{"formula": "NbGeTeS glass (atomic ratio Nb:Ge:Te:S = 9:21:63:7)", "xc": "ML-r2SCAN+rVV10", "remark": "a learned potential made the glass", "energy of formation [eV atom⁻¹]": -0.06}